Predictions of a model fitted to DFT:

With ML-r²SCAN on a learned potential's paths, we obtain for indium vacancy hopping in thortveitite-type indium pyrosilicate (ion charge: 3, path: the easiest) a diffusion barrier of 1.9 eV. Calculations on the (010) surface plane of CaZn3S4 in No. 31 with ML-r2SCAN yield an ionization potential of 5.9 eV. Calculations on H_i in BaGeSi3O9 in No. 188 (in the growth that favours it most) with ML-r²SCAN with HSE06 band edges (remark: further charges may be stable) yield a defect formation energy at mid-gap of 1.3 eV. Calculations on CaNi4Ga8 in P63/mmc with ML-r2SCAN yield a plasma energy ħω_p of 4.1 eV. With ML-r²SCAN+rVV10 with HSE06 band edges, we obtain for Mg2V2O7(001)/MgV2O6(201) a ΔE_v (Mg2V2O7 relative to MgV2O6) of 0.2 eV. With ML-r²SCAN, from the Fermi surface, we obtain for CrRu in No. 65 an average plasma frequency ω_p of 3.6 eV. With an ML model of a dielectric-dependent hybrid + SOC, we obtain for β-Al0.25In0.25Ga1.5O3/β-In0.25Ga1.75O3 on β-Al0.5Ga1.5O3(010) (remark: this method failed a lab check) a ΔE_v (β-Al0.25In0.25Ga1.5O3 relative to β-In0.25Ga1.75O3) of 0.0 eV. With ML-r²SCAN+D4, we obtain for Bi2TeSeO in No. 42 a bulk modulus of 41 GPa.